Calculated results with some random noise added

With approximate HSE06, we obtain for a complex of Cl substituting for O and the Y_Al substitutional defect at nearest-neighbour separation in sapphire (Al2O3) (remark: the host may rearrange around Cl_O–Y_Al(-1); the host may rearrange around Cl_O(-1)) an equilibrium binding energy at the conduction band's bottom of 0.11 eV.

With approximate HSE06, we obtain for the nearest-neighbour pair of N on the O sublattice and an extra F atom between lattice sites in monoclinic HfO2 (space group P21/c) (remark: N_O–F_i(+2) can rearrange into a lower defect; the host may rearrange around N_O–F_i(+2); N_O–F_i(0) can rearrange into a lower defect; N_O–F_i can rearrange into a lower defect) a ε(+2/0) referenced to the valence band edge of 1.44 eV.

With approximate HSE06, we obtain for a F atom occupying an O site paired with La replacing a Zr atom in HfZrO4 (space group Pc) (an ordered alloy) (remark: F_O–La_Zr(-2) has rearranged away from the named sites; the host may rearrange around F_O–La_Zr(-2)) a transition level above valence band (0/-2) of 5.32 eV.

Calculations on a nearest-neighbor pair of an O_C substitution and Al substituting for Si in 3C-SiC with approximate HSE06 yield an equilibrium binding energy at the conduction band's bottom of 1.35 eV.